Nb₃B₄ (101)/monoclinic ZrO₂ (111̄); ML-r2SCAN+rVV10 with HSE06 band edges (remark: this method failed a lab check); Schottky barrier to the valence band 3.9 eV
ScPt₃ (100)/AlPO₄ (0001); ML-r2SCAN+rVV10 with HSE06 band edges (remark: this method failed a lab check); Schottky barrier to the valence band 4.7 eV
Sr₂Nb₅O₉ (001)/Sr₂Ta₂O₇ (010); ML-r2SCAN+rVV10 with HSE06 band edges (remark: this method failed a lab check); Schottky barrier to the valence band 4.4 eV
monoclinic MoO₂ (010)/GaP (110); ML-r2SCAN+rVV10 with HSE06 band edges (remark: this method failed a lab check); Schottky barrier to the valence band 0.9 eV
NbGe₂ (101̄1)/Sb₂Se₃ (100); ML-r2SCAN+rVV10 with HSE06 band edges (remark: this method failed a lab check); Schottky barrier to the valence band 0.9 eV
TiTe₂ (0001)/ThOTe (001); ML-r2SCAN+rVV10 with HSE06 band edges (remark: this method failed a lab check); Schottky barrier to the valence band 0.4 eV
Fe (100)/PbSb₂O₆ (112̄0); ML-r2SCAN+rVV10 with HSE06 band edges (remark: this method failed a lab check); Schottky barrier to the valence band 2.4 eV
Nb₅Si₃ (110)/CaH₂ (001), lattice match 3; ML-r2SCAN+rVV10 with HSE06 band edges (remark: this method failed a lab check); Schottky barrier to the valence band 3.2 eV
TaNi₂ (001)/Ba₂BiSbO₆ (112̄0); ML-r2SCAN+rVV10 with HSE06 band edges (remark: this method failed a lab check); Schottky barrier to the valence band 1.7 eV
HfN (100)/ThOTe (001); ML-r2SCAN+rVV10 with HSE06 band edges (remark: this method failed a lab check); Schottky barrier to the valence band 1.0 eV
FeCo (110)/orthorhombic SrZrO₃ (010); ML-r2SCAN+rVV10 with HSE06 band edges (remark: this method failed a lab check); Schottky barrier to the valence band 3.4 eV
Hf₃Ge (100)/ZnCl₂ (010); ML-r2SCAN+rVV10 with HSE06 band edges (remark: this method failed a lab check); Schottky barrier to the valence band 4.3 eV
Pt (110)/ZrCoBi (110), lattice match 3; ML-r2SCAN+rVV10 with HSE06 band edges (remark: this method failed a lab check); Schottky barrier to the valence band 0.7 eV
YAg (111)/CaF₂ (111); ML-r2SCAN+rVV10 with HSE06 band edges (remark: this method failed a lab check); Schottky barrier to the valence band 7.7 eV
Fm-3m TiC(100) on Fm-3m NaCl(100); ML-r2SCAN+rVV10 with HSE06 band edges (remark: this method failed a lab check); Schottky barrier to the valence band 3.6 eV
Pm-3n V3Ge(110) on P63/m PrBr3(10-11); ML-r2SCAN+rVV10 with HSE06 band edges (remark: this method failed a lab check; 4f levels left out); Schottky barrier to the valence band 3.3 eV
Zr₃Al₃C₅ (0001)/BaSi₂O₅ (100); ML-r2SCAN+rVV10 with HSE06 band edges (remark: this method failed a lab check); Schottky barrier to the valence band 5.9 eV
hexagonal Co (0001)/CdAs₂ (100); ML-r2SCAN+rVV10 with HSE06 band edges (remark: this method failed a lab check); Schottky barrier to the valence band 0.8 eV
Sb (0001)/Mg₂Ge (111); ML-r2SCAN+rVV10 with HSE06 band edges (remark: this method failed a lab check); Schottky barrier to the valence band 0.0 eV
YPd₃ (111)/TmO (0001) (P6₃/mmc); ML-r2SCAN+rVV10 with HSE06 band edges (remark: this method failed a lab check; 4f levels left out); Schottky barrier to the valence band 0.5 eV
Im-3m Ta(100) on P4/nmm WO3(001); ML-r2SCAN+rVV10 with HSE06 band edges (remark: this method failed a lab check); Schottky barrier to the valence band 2.5 eV
ZrAl₃ (001)/Bi₂O₂Te (112); ML-r2SCAN+rVV10 with HSE06 band edges (remark: this method failed a lab check); Schottky barrier to the valence band 0.7 eV
NbP (101)/CaO (100); ML-r2SCAN+rVV10 with HSE06 band edges (remark: this method failed a lab check); Schottky barrier to the valence band 3.2 eV
BaMoO₃ (100)/SrY₂O₄ (100); ML-r2SCAN+rVV10 with HSE06 band edges (remark: this method failed a lab check); Schottky barrier to the valence band 3.3 eV